Surrogate-model predictions

ML-r²SCAN+rVV10 gives an orthorhombic Cu2SnTe3(010)/orthorhombic Ir2Si(010) junction a work of separation per unit area of 1.8 J/m^2. ML-r²SCAN+rVV10 predicts that a hexagonal TiSe(10-10)/W(100) [Im-3m] junction has a work of separation per unit area of 3.5 J/m^2. ML-r²SCAN+rVV10 predicts that Fm-3m La(111) on Pm-3m VTc(111) has a work of separation per unit area of 3.62 J/m^2. ML-r²SCAN+rVV10 gives a cubic Na(110)/cubic TiCoSb(110) junction (remark: this method failed a lab check: work of separation) a work of separation per unit area of 1.32 J/m^2. ML-r²SCAN+rVV10 gives Pm-3m VRh3(110) on Im-3m W(100) a work of separation per unit area of 5.83 J/m^2. ML-r²SCAN+rVV10 gives a cubic PdAs2(111)/cubic ZnTe(111)B junction (remark: this method failed a lab check: work of separation) a work of separation per unit area of 1.19 J/m^2. ML-r²SCAN+rVV10 gives a cubic NbN(100)/trigonal Ag2BaS2(0001) junction (remark: this method failed a lab check: work of separation) a work of separation per unit area of 0.98 J/m^2. ML-r²SCAN+rVV10 predicts that a film of Ir(001) on NbSi2(0001) (remark: this method has passed no lab check, and failed one on pairs that react) has an interface separation energy of 5.42 J/m^2.